Approximate values: calculated results with some random noise added.

For ScNi2 on AlGaSb2(110) (remark: this method failed its lab check), the approximate r2SCAN with HSE06 band edges E_c − E_F at the interface is about 0.50 eV.
Turning to vacancy-mediated niobium diffusion on the copper sublattice in fcc Cu, the approximate DFT (r2SCAN) E_m (3D) amounts to about 0.75 eV.
[approximate hybrid DFT (HSE06)] The metastable (2+/1+) level's depth below the conduction band minimum for a complex of a substitutional sulfur impurity at the nitrogen site and a substitutional oxygen impurity at the nitrogen site (S_{N}–O_{N}) in cubic BN is about 1.3 eV.
The short answer is that the approximate HSE06 with spin–orbit coupling CBO (second layer relative to the first layer) for the In0.4375Al0.5625P/gallium arsenide heterojunction on GaAs(001) is about -0.06 eV.
This section concerns a complex of a tellurium substitutional and an antimony substitutional (Te_{Si}–Sb_{Si}) in diamond cubic Si, whose binding energy (neutral defects, energy released on pairing) in approximate hybrid DFT (HSE06) is 0.35 eV.
Density functional theory with approximate DFT (r2SCAN) puts the E_seg (relative to bulk Si0.75Ge0.25) for C replacing Ge or Si at the interface between Si0.75Ge0.25 and the Si(110) substrate (1.19×10¹⁴ per cm²) (remark: the alloy is an ordered stand-in) at about -0.1 eV.
Question: For a complex of an interstitial hydrogen atom and a missing sulfur atom (H_{i}–V_{S}) in 2H-MoS2, what is the acceptor ionization energy (0/1−) in approximate DFT (r2SCAN)? Answer: about 0.3 eV.
Approximate r2SCAN with HSE06 band edges puts the E_F − E_v at the interface for Ni3Ru deposited on a-HfO2 (remark: a learned potential made the glass; doubtful) at about 3.61 eV.
Question: For Cl on S's site next to Ta on Mo's site in 2H-MoS2 (P63/mmc), what is the binding energy (Cl_{S}^{1+} + Ta_{Mo}^{1-} ⇌ (Cl_{S}-Ta_{Mo})^{0}, energy released on pairing) in approximate DFT (r2SCAN)? Answer: about 0.67 eV.
Within the approximate r2SCAN+rVV10 with HSE06 band edges approximation, the CBO (top layer relative to the bottom layer) for BN on Sb2Te2Se takes the value about 3.01 eV.
Entry for interstitial sodium (Na_{i}) diffusion in rhombohedral LiTaO3 (q=+1): approximate DFT (r2SCAN) E_m (3D) = about 1.9 eV.
The E_m (3D) obtained with approximate DFT (r2SCAN) for interstitial nitrogen (N_{i}) diffusion in fcc Au is 0.59 eV.
Next is In2AsP(001) covered by Yb3Si5 (remark: this method failed a lab check: a barrier's change between two contacts on one III–V crystal; this method failed a lab check: a barrier's change between two nitrides or other such compounds on Si or Ge), where approximate r2SCAN with HSE06 band edges puts the E_F − E_v at the interface at about 1.1 eV.
The approximate DFT (r2SCAN) value of the E_seg (relative to bulk AlAs) for Si in place of Al or Ga at the interface of AlAs on GaAs(001) (0.78×10¹⁴ per cm²) is -0.04 eV.
